ML-r2SCAN predicts that the F₆Mg₂Pb (101̄1) surface [P3̄1m] has an E_surf of 0.51 J/m².

ML-r2SCAN with hybrid band edges gives the a-Ti₀.₉Zn₀.₁O₁.₉/InP interface (remark: a learned potential made the glass; this method failed a lab check) a conduction-edge offset (barrier for electrons) of 1.29 eV.